Estimates from a network trained on simulations for known or invented materials:

ML-r2SCAN+rVV10 run on SrHfSnO4 (Pnma), (100) surface finished: valence band maximum below the vacuum level = 5.26 eV
ML-r2SCAN+rVV10 run on lead iodide (0001) [4H polytype]/iron monosilicide (100) junction (remark: this method failed a lab check) finished: interfacial work of separation = 0.55 J/m²
ML-r2SCAN run on Ag3Sb on ZnO(000-1) finished: γ_int = 0.91 J/m²
ML-r2SCAN+rVV10 run on ScSbTe3 (P212121), temperature: 300 finished: average lattice thermal conductivity κL at room temperature without isotope scattering (Boltzmann transport equation, r2SCAN) = 1.05 W m⁻¹ K⁻¹